Surrogate-model predictions

1. cubic CaSe(100) covered by orthorhombic NbB(001): estimated r2SCAN+rVV10 (remark: this method failed a lab check: work of separation) work of separation 1.57 J/m²
2. trigonal BaMg2P2(0001) covered by hexagonal Al5C3N(0001): estimated r2SCAN+rVV10 work of separation 0.71 J/m²
3. half-Heusler TaRuSb(110) covered by MgCu2-type ScNi2(111): estimated r2SCAN+rVV10 (remark: this method failed a lab check: work of separation) work of separation 3.59 J/m²
4. cubic Mg2Si(110) covered by rhombohedral perovskite LaCuO3(10-14): estimated r2SCAN+rVV10 (remark: this method failed a lab check: work of separation) work of separation 3.6 J/m²
5. cubic Mg3P2(110) covered by fcc Cu(110): estimated r2SCAN+rVV10 (remark: this method failed a lab check: work of separation) work of separation 1.86 J/m²
6. face-centered cubic Al(100) covered by cubic Ir3Ge7(100): estimated r2SCAN+rVV10 work of separation 2.3 J/m²
7. tetragonal LaOBr(001) covered by tetragonal SrGa4(101): estimated r2SCAN+rVV10 (remark: this method failed a lab check: work of separation) work of separation 0.5 J/m²
8. hexagonal ZrB2(11-20) covered by cubic TbHg(110): estimated r2SCAN+rVV10 work of separation 3.21 J/m²
9. orthorhombic LaInO3(100) covered by pyrite CuS2(110): estimated r2SCAN+rVV10 (remark: this method failed a lab check: work of separation) work of separation 1.22 J/m²
10. Pm-3m HfIr3(110) on Pnnm CrB4(100): estimated r2SCAN+rVV10 work of separation 5.41 J/m²
11. orthorhombic Te2SO7(010) covered by hexagonal NbN(10-10): estimated r2SCAN+rVV10 (remark: this method failed a lab check: work of separation) work of separation 0.48 J/m²
12. Cmcm CaAg(001) on I4/mcm BaTe2(112): estimated r2SCAN+rVV10 (remark: this method failed a lab check: work of separation) work of separation 1.52 J/m²
13. I4/mmm Sr2ZnN2(001) on Fm-3m MgS(100): estimated r2SCAN+rVV10 work of separation 0.91 J/m²
14. α-CaF2(111) covered by hexagonal Hf(10-11): estimated r2SCAN+rVV10 (remark: this method failed a lab check: work of separation) work of separation 0.81 J/m²
15. In(101)/NaTaO3(001): estimated r2SCAN+rVV10 (remark: this method failed a lab check: a work of adhesion's change between two substrates) work of separation 0.55 J/m²
16. Cmce CoGe2(111) on P-3m1 La2O3(0001): estimated r2SCAN+rVV10 (remark: this method failed a lab check: work of separation) work of separation 0.79 J/m²
17. hexagonal BaAg5(10-10) covered by body-centered cubic Ta(110): estimated r2SCAN+rVV10 work of separation 2.72 J/m²
18. orthorhombic YCuS2(100) covered by L12 PaIr3(100): estimated r2SCAN+rVV10 (remark: this method failed a lab check: work of separation) work of separation 2.16 J/m²
19. trigonal CaI2(0001) covered by hexagonal Co(10-10): estimated r2SCAN+rVV10 (remark: this method failed a lab check: work of separation) work of separation 0.39 J/m²
20. RuAl(110)/Al2SiO5(001): estimated r2SCAN+rVV10 (remark: this method failed a lab check: a work of adhesion's change between two substrates) work of separation 1.19 J/m²
21. cubic TiNiSn(110) covered by B2 SmRh(110): estimated r2SCAN+rVV10 (remark: this method failed a lab check: work of separation) work of separation 3.03 J/m²
22. hexagonal BeO(11-20) covered by 3C-Ag(100): estimated r2SCAN+rVV10 (remark: this method failed a lab check: work of separation) work of separation 0.53 J/m²
23. face-centered cubic Rh(111) covered by cubic Pd3Sn(110): estimated r2SCAN+rVV10 work of separation 3.37 J/m²
24. tetragonal NiF2(101) covered by body-centered cubic Ta(100): estimated r2SCAN+rVV10 (remark: this method failed a lab check: work of separation) work of separation 1.63 J/m²
25. tetragonal BaSe3(001) covered by rhombohedral Bi(01-12): estimated r2SCAN+rVV10 (remark: this method failed a lab check: work of separation) work of separation 0.4 J/m²